Estimates, from a fitted model

# ML-estimated formation enthalpy [eV/atom]
aluminum(I) oxide (Fm-3m, #225), -1.6
NbH4BrO4, -1.5
ytterbium yttrium oxide YbYO3, -3.9
GaSCl (Pmmn, #59), -1.2
ZnH6WO7, -1.4
CeSiTe4 (I41/amd, #141), -0.8
Pmmn AlBrO, -2.5
YbGa3 intermetallic, -0.47
FeAg2SiSe4, -0.37
potassium calcium chloride, -2.6
tantalum zirconium carbide Ta0.75Zr0.25C0.94, -0.9
potassium magnesium fluoride K3MgF5, -3.3
SN6, 0.75
NaDyF4, -4.0
Bi6S2O15, -1.4
ErOI, -3.0
C3Li, 0.05
F6Cl4O2, -0.63
Ni3N1.0368O0.0432, -0.03
beryllium lead oxide Be2PbO4, -2.1
scandium yttrium nitride Sc0.96Y0.04N0.56, -1.6
hafnium phosphide, -1.4
rubidium rhodium fluoride RbRhF4 (P3121, #152), -2.3
Li0.07Cu0.93O, -0.8